Estimated by a model fitted to DFT

We ran estimated HSE on a pair made of a copper interstitial defect and a fluorine interstitial defect in alpha-quartz SiO2 (P3_221) (remark: shallow levels aren't counted) and found that its (0/+) level relative to the valence band maximum is 2.53 eV.